Estimates for ideal, clean interfaces

Task: estimate the ML-predicted r2SCAN+rVV10 result for AgSbF₆ (110) with a RhSi (100) overlayer (remark: this method failed a lab check: work of separation).
Answer: work of separation 0.73 J/m²

Task: estimate the ML-predicted r2SCAN+rVV10 result for PtIn₂ (110) with a Co₂MnSi (110) overlayer.
Answer: work of separation 2.65 J/m²

Q: What does ML-predicted r2SCAN+rVV10 give for RbAlF₄ (001) with a Bi₂Ir₂O₇ (100) overlayer (remark: this method failed a lab check: work of separation)?
A: The work of separation is 0.61 J/m².

Q: What does ML-predicted r2SCAN+rVV10 give for cubic CdSe (111)A with a Ga₄GeO₈ (201̄) overlayer?
A: The work of separation is 1.08 J/m².

Task: estimate the ML-predicted r2SCAN+rVV10 result for Fm-3m Ag(110) on I4/mmm SrGa4(103).
Answer: work of separation 1.67 J/m²

Task: estimate the ML-predicted r2SCAN+rVV10 result for Im-3m Cr(100) on Fd-3m HfW2(110).
Answer: work of separation 4.08 J/m²

Q: What does ML-predicted r2SCAN+rVV10 give for Pnma Co2Si(001) on P63/mmc NiSb(10-11)?
A: The work of separation is 3.1 J/m².

Q: What does ML-predicted r2SCAN+rVV10 give for P-6m2 WC(10-10) on Pm-3m Ti3AlC(100)?
A: The work of separation is 4.64 J/m².

Q: What does ML-predicted r2SCAN+rVV10 give for LuPO₄ (100) with a SnSe₂ (0001) overlayer?
A: The work of separation is 0.26 J/m².

Task: estimate the ML-predicted r2SCAN+rVV10 result for Pm-3m VIr3(100) on F-43m SiGe(110) (remark: this method failed a lab check: work of separation).
Answer: work of separation 4.49 J/m²

Q: What does ML-predicted r2SCAN+rVV10 give for Pm-3m TbMg(110) on Pca21 CoAsS(010) (remark: this method failed a lab check: work of separation)?
A: The work of separation is 2.73 J/m².

Q: What does ML-predicted r2SCAN+rVV10 give for I4/mmm SrGa4(112) on P-4m2 InGaSb2(100) [zincblende (110)] (remark: this method failed a lab check: work of separation)?
A: The work of separation is 0.87 J/m².